Learned estimates of DFT results for materials that may not exist (not first-principles results)

At the ML-r²SCAN+rVV10 with HSE06 band edges level, ML MoSSe (S side down) on a HfN(100) electrode (remark: this method failed a lab check) shows a φ$_{Bn}$ of 0.36 eV.
According to ML-r²SCAN+rVV10 with HSE06 band edges, monolayer WSSe (S side down) on Zr(0001) (remark: this method failed a lab check) has a φ$_{Bn}$ of 0.70 eV.
At the ML-r²SCAN+rVV10 with HSE06 band edges level, ML antimonene on a Bi(01$\bar{1}$2) electrode (remark: this method failed a lab check) shows a φ$_{Bn}$ of 0.72 eV.
At the ML-r²SCAN+rVV10 with HSE06 band edges level, ML WSi$_{2}$N$_{4}$ on a Ni(111) electrode (remark: this method failed a lab check) shows a φ$_{Bn}$ of 0.78 eV.
According to ML-r²SCAN+rVV10 with HSE06 band edges, monolayer α-In2Se3 (tetrahedral In down) on TiTe2 (remark: this method failed a lab check) has a φ$_{Bn}$ of 1.00 eV.
At the ML-r²SCAN+rVV10 with HSE06 band edges level, ML HfSe$_{2}$ on a MoSi$_{2}$(110) electrode (remark: this method failed a lab check) shows a φ$_{Bn}$ of 0.22 eV.
At the ML-r²SCAN+rVV10 with HSE06 band edges level, ML MoSSe (S side down) on an Al(100) electrode (remark: this method failed a lab check) shows a φ$_{Bn}$ of 0.39 eV.
According to ML-r²SCAN+rVV10 with HSE06 band edges, ML BiOCl on a TiTe$_{2}$ electrode (remark: this method failed a lab check) has a φ$_{Bn}$ of 0.31 eV.
At the ML-r²SCAN+rVV10 with HSE06 band edges level, ML BiOCl on a ZrSiTe electrode (remark: this method failed a lab check) shows a φ$_{Bn}$ of 0.21 eV.
At the ML-r²SCAN+rVV10 with HSE06 band edges level, monolayer h-BN on TaC(100) (remark: this method failed a lab check) shows a φ$_{Bn}$ of 2.00 eV.
According to ML-r²SCAN+rVV10 with HSE06 band edges, ML BiOI on a Sb(0001) electrode (remark: this method failed a lab check) has a φ$_{Bn}$ of -0.25 eV.
At the ML-r²SCAN+rVV10 with HSE06 band edges level, monolayer WSi2N4 on Fe(110) (remark: this method failed a lab check) shows a φ$_{Bn}$ of 0.93 eV.
At the ML-r²SCAN+rVV10 with HSE06 band edges level, monolayer SnSe on Nb2CS2 (remark: this method failed a lab check) shows a φ$_{Bn}$ of 1.57 eV.
At the ML-r²SCAN+rVV10 with HSE06 band edges level, monolayer SnSe on Ni(111) (remark: this method failed a lab check) shows a φ$_{Bn}$ of 0.59 eV.
At the ML-r²SCAN+rVV10 with HSE06 band edges level, monolayer arsenene on Pb(100) (remark: this method failed a lab check) shows a φ$_{Bn}$ of 0.62 eV.
At the ML-r²SCAN+rVV10 with HSE06 band edges level, ML BiOI on a Ti$_{3}$C$_{2}$Cl$_{2}$ electrode (remark: this method failed a lab check) shows a φ$_{Bn}$ of -0.11 eV.
At the ML-r²SCAN+rVV10 with HSE06 band edges level, ML PtS$_{2}$ on an Al(110) electrode (remark: this method failed a lab check) shows a φ$_{Bn}$ of 0.97 eV.
At the ML-r²SCAN+rVV10 with HSE06 band edges level, ML PtSe$_{2}$ on a Td-WTe$_{2}$ electrode (remark: this method failed a lab check) shows a φ$_{Bn}$ of 0.74 eV.
According to ML-r²SCAN+rVV10 with HSE06 band edges, ML arsenene on a Ga(010) electrode (remark: this method failed a lab check) has a φ$_{Bn}$ of 0.72 eV.
According to ML-r²SCAN+rVV10 with HSE06 band edges, monolayer Bi2Se3 on Al(100) (remark: this method failed a lab check) has a φ$_{Bn}$ of -0.80 eV.
According to ML-r²SCAN+rVV10 with HSE06 band edges, ML PdS$_{2}$ on a Cu(110) electrode (remark: this method failed a lab check) has a φ$_{Bn}$ of 0.57 eV.
According to ML-r²SCAN+rVV10 with HSE06 band edges, ML SnSe on a Fe(110) electrode (remark: this method failed a lab check) has a φ$_{Bn}$ of 0.76 eV.
According to ML-r²SCAN+rVV10 with HSE06 band edges, ML PtSe$_{2}$ on a TiSe$_{2}$ electrode (remark: this method failed a lab check) has a φ$_{Bn}$ of 1.24 eV.
According to ML-r²SCAN+rVV10 with HSE06 band edges, ML GaSe on a Fe(110) electrode (remark: this method failed a lab check) has a φ$_{Bn}$ of 0.85 eV.